These calculated values have been blurred a little, so none is exact

Crystal & Space group & System & Theory & Binding energy (positive if they attract) (In_Hf(-1) + Mg_Hf(-2) → In_Hf–Mg_Hf(-3)) [eV] \\
\hline
monoclinic HfO2 & P21/c & In on Hf's site next to Mg on Hf's site & approximate HSE06 & -0.36 \\